Within ML-HSE06 + spin-orbit coupling, gallium arsenide/CdSe0.0625S0.9375, (001) orientation, at the in-plane lattice constant of GaAs (remark: this method failed a lab check) is found to have a valence band discontinuity ΔE_v (positive if higher in GaAs) of 1.3 eV.
Within ML-r2SCAN meta-GGA, the (11-2) surface of SrCaSn2P4O16 [C2/m, No. 12] is found to have a surface energy γ of 0.8 J/m^2.
Within ML-r2SCAN meta-GGA, Hf4Pd3Se [Amm2, No. 38] is found to have a plasma frequency of 3.0 eV.
a-Y31Si63H6 (2.470 g/cm3) was studied in ML-r²SCAN+rVV10 (remark: a learned potential made the glass), where its formation energy equals -0.3 eV/atom.